{"formula": "Al3RhO6", "sg": "R-3", "xc": "an ML model of an optimally tuned hybrid with spin-orbit coupling", "predicted bandgap energy [eV]": 5.03}
{"formula": "SrMnV2O7", "sg": "Pnma", "xc": "ML-HSE06", "predicted bandgap energy [eV]": 3.08}
{"formula": "H2SiCO", "sg": "Cmc21", "xc": "ML-HSE06", "predicted bandgap energy [eV]": 6.14}
{"formula": "Sc2Ni5Si4", "sg": "Fmmm", "xc": "ML-HSE06", "predicted bandgap energy [eV]": 0.00}
{"formula": "Cs2AlFeS4O16", "sg": "P-3", "xc": "ML-GW (G₀W₀@r2SCAN)", "predicted bandgap energy [eV]": 4.76}
{"formula": "Ra6LaAc(GaO3)6", "sg": "R-3", "xc": "ML-PBE0", "predicted bandgap energy [eV]": 5.51}
{"formula": "La4Sn2ReS12", "sg": "R-3", "xc": "ML-HSE06", "predicted bandgap energy [eV]": 1.64}
{"formula": "Tl3VO4", "sg": "R3m", "xc": "ML-DD-r2SCANH with spin-orbit coupling", "predicted bandgap energy [eV]": 3.58}
{"formula": "Li2CaSi", "sg": "P-43m", "xc": "ML-HSE06", "predicted bandgap energy [eV]": 0.65}
{"formula": "Zn2Al2S5", "sg": "P21", "xc": "ML-QSGW", "predicted bandgap energy [eV]": 5.51}
{"formula": "Sr(Te2)2", "sg": "P-1", "xc": "ML-PBE0", "predicted bandgap energy [eV]": 1.10}
{"formula": "Rh5Ga2B2", "sg": "Cmce", "xc": "ML-HSE06", "predicted bandgap energy [eV]": 0.00}
{"formula": "BaGe8O2", "sg": "P-3m1", "xc": "ML-HSE06", "predicted bandgap energy [eV]": 0.80}
{"formula": "AgCu3Se2", "sg": "C2/m", "xc": "ML-HSE06", "predicted bandgap energy [eV]": 0.50}
{"formula": "KV(HPO3)2", "sg": "Cmc21", "xc": "ML-HSE06", "predicted bandgap energy [eV]": 2.99}
{"formula": "BaSn(BO3)2", "sg": "R-3", "xc": "ML-HSE06", "predicted bandgap energy [eV]": 5.69}
{"formula": "Cu2InBS4", "sg": "I-4", "xc": "ML-DD-r2SCANH with spin-orbit coupling", "predicted bandgap energy [eV]": 2.51}
{"formula": "SrAcLa3S7", "sg": "P-1", "xc": "ML-HSE06", "predicted bandgap energy [eV]": 3.00}
{"formula": "Dy4PCl6", "sg": "Pbam", "xc": "ML-HSE06", "remark": "4f levels left out", "predicted bandgap energy [eV]": 0.00}
{"formula": "CsNa2Sb", "sg": "I41md", "xc": "ML-HSE06", "predicted bandgap energy [eV]": 1.12}
{"formula": "Ca2RhN6", "sg": "R-3m", "xc": "ML-HSE06", "predicted bandgap energy [eV]": 0.00}
{"formula": "Ag2HgGeF8", "sg": "P2/m", "xc": "ML-HSE06", "predicted bandgap energy [eV]": 2.67}
{"formula": "NaTe2", "sg": "Pa-3", "xc": "ML-HSE06", "predicted bandgap energy [eV]": 1.43}
{"formula": "YBi7Ti6O24", "sg": "P1", "xc": "ML-HSE06", "predicted bandgap energy [eV]": 3.78}